Estimates, from a fitted model

Columns: ML-estimated resistivity [μΩ cm]; ML-estimated room-temperature thermal conductivity [W/(m K)]; ML-estimated volume per atom [Å³]; ML-estimated shear modulus [GPa]
Tb₃HoNi₂B₂₀C: 49 21 9.69 150
Pr<sub>2</sub>Ge<sub>5</sub>Au<sub>3</sub>: 78 11 20.1 36
FePtO<sub>2</sub>: 9 90 11.26 90
BRh: 34 40 9.87 110
Ba0.61Ca0.39Ge3Pt: 38 21 20.8 37
TlAu<sub>2</sub>: 29 26 20.0 19
Y0.9Gd0.1PtAs: 140 6.3 20.2 49
NbB12: 23 49 7.60 200
Co<sub>3</sub>Br: 65 14 15.44 29
Rb(NiS)<sub>2</sub>: 180 4.1 19.69 20
Ce<sub>2</sub>MnNi<sub>4</sub>Ge<sub>5</sub>: 110 8 16.63 52
PdP: 54 18 15.45 48
BiSc: 28 23 26.7 34
Be13Er: 17 52 9.48 120
BiNb<sub>4</sub>S<sub>8</sub> (P6<sub>3</sub>/mmc): 350 2.1 20.2 42
AuC<sub>12</sub>: 28 45 9.82 76
MnNi<sub>2</sub>Pd<sub>2</sub>: 12 64 13.34 65
Ti<sub>3</sub>Sn<sub>2</sub>: 160 3.4 19.12 53
Pt<sub>5</sub>Ge<sub>4</sub> (P4<sub>1</sub>2<sub>1</sub>2): 110 7.7 16.01 48
TiSi<sub>3</sub>: 24 40 14.28 110
Hf<sub>3</sub>Pt: 130 7.5 19.81 45
Ce<sub>3</sub>InC<sub>0.5604</sub>Si<sub>0.3736</sub>N<sub>0.025</sub>: 200 1.2 27.7 31
GdN<sub>2</sub>: 140 8 12.55 80
La<sub>11</sub>Pd<sub>4</sub>W<sub>9</sub>: 130 2.9 24.5 25
Er<sub>2</sub>CrGe<sub>6</sub>: 130 7.5 18.49 55
Fe9Rh: 22 39 12.34 73
HfTiTaRuC<sub>4</sub>: 110 15 10.98 160
TbRhCB: 57 20 13.22 74
YNi<sub>2</sub>Pb: 65 13 17.63 34
Hf<sub>2</sub>MgN: 38 25 16.63 80
SrNi<sub>2</sub>As<sub>0.96</sub>P<sub>1.04</sub>: 46 19 17.19 43
Eu2Pd9Sb3: 63 13 18.57 30